Estimates, from a fitted model

Property summary for Eu2Si2O7 [C2/m]: ML-estimated linear thermal expansivity, 5.4 ×10⁻⁶ K⁻¹.
The ML-estimated Vickers hardness of BaIn2GeSe6 is on the order of 300 HV.
For Co4Mo: ML-estimated Hill shear modulus ≈ 101 gigapascals
By comparison, the ML-estimated enthalpy of formation of PrOF is -4.2 eV/atom.
TiCoNi    ML-estimated Young's modulus    190 GPa
RT ML-estimated electrical resistivity of Fe0.3168Co0.0132VTe2: 583 μΩ cm
It is well established that the ML-estimated E_g of La2.8Ca0.2Te4 is 1.18 eV.
Re: ML-estimated enthalpy of formation of CaNi
It's -0.10 eV/atom.
GaClO (ML-estimated formation enthalpy: -1.90 eV/atom)
La0.77Y0.23Cu2 / ML-estimated θ_D / 176 kelvin
Pt0.873Ga0.097S2 has an ML-estimated fundamental gap of approximately 1.3 eV.
Importantly, the ML-estimated highest phonon frequency ω_max of SmTeF is 263 cm⁻¹.
We study EuCu, whose ML-estimated melting point is 1058 kelvins.
Ca0.4Eu1.6Sb2O2Te3 -> ML-estimated optical dielectric constant: 11
material=Ba2SiH2S5, property=ML-estimated shear modulus, value=17.9 GPa
Panel (b): TmAsS4, room-temperature ML-estimated elastic constant C44 25 gigapascals.